Surrogate-model predictions

Calculations on a TmIn₃(100)/TaC(100) stack with ML-r2SCAN+rVV10 yield a separation work of 2.2 J m⁻².

With ML-r2SCAN+rVV10, we obtain for Pm-3m Cu3Au(100) on I4/mcm CuAl2(101) a separation work of 3.1 J m⁻².